These calculated values have been blurred a little, so none is exact

Compound  Symmetry  Case  Functional  Remark  Result
HfO2  Pca21  N migration by the vacancy mechanism, polar orthorhombic, on O's site, paired with a vacancy of O, charge -1  approximate HSE06  The program warned of excitonic_instability at the lowest form or on the highest hop, so an electronic state may not be the lowest; At the highest saddle the closed shell isn't the lowest electronic state; If the spin changes on the way, to 2 unpaired electrons, the barrier in HSE06 could be as low as 3.03 eV  long-range migration barrier (along [0 0 1]) 2.97 eV
zinc-blende GaP  -  Te_P-V_P complex  approximate HSE06  Te_P–v_P can rearrange into a lower defect  energy of the +2/0 transition below the conduction band bottom 1.28 eV
sapphire (Al2O3)  -  nitrogen on the oxygen site paired with silicon at an aluminum site  approximate HSE06  -  depth of the 0/-2 level below the CBM 0.62 eV
4H-SiC  -  F substituting for C paired with a P atom occupying a Si site  approximate HSE06  -  stabilization energy of the pair in F_C(+2) + P_Si(+1) → F_C–P_Si(+3) -0.2 eV
A-type La2O3  -  nearest-neighbor pair of Si on the La site and N at an O site  approximate HSE06  -  binding energy with the Fermi level at mid-gap 0.67 eV
β-Ga2O3  -  complex of Al substituting for Ga and a C atom occupying an O site  approximate HSE06  Al_Ga–C_O(+4) has rearranged away from the named sites  complex binding energy, Al_Ga(0) + C_O(+4) → Al_Ga–C_O(+4) -0.1 eV
α-quartz SiO2  -  As_Si-V_Si pair  approximate HSE06  As_Si–v_Si(-1) has rearranged away from the named sites; the host may rearrange around As_Si–v_Si(-1)  energy of the 0/-1 transition above the valence band top 3.33 eV
monoclinic ZrO2  -  Ta substituting for Zr beside Si on the Zr site  approximate HSE06  -  transition level above valence band (+1/-1) 4.67 eV